Estimated by a model fitted to DFT

P-3m1 ZrS2(0001) on C2/m BaBiO3(001) / ML-predicted r²SCAN+rVV10 / work of separation per unit area 0.39 J/m^2
tetragonal La2O2Te(101) on top of cubic Ge(111) / ML-predicted r²SCAN+rVV10 / work of separation per unit area 0.68 J/m^2